# ML estimates for known or invented materials (not calculations)

When a Nb substitutional on Ti in TiBiBO₅ [#2] is calculated with ML-HSE06 hybrid DFT (remark: further charges may be stable), the E(1+/0) - E_VBM is 3.13 eV.
When amorphous Hf83Ti14Pd3 oxide is calculated with ML-r²SCAN+rVV10 (remark: a learned potential made the glass), the material density is 8.76 g/cc.
When ML α-In₂Se₃ (octahedral In down) contacted by Au (111) is calculated with ML-r²SCAN+rVV10, the work per unit area to rigidly separate the interface is 0.72 J m-2.
When Sn₂V₂S₆ [#14] is calculated with ML-HSE06 hybrid DFT, the high-frequency dielectric constant is 10.7.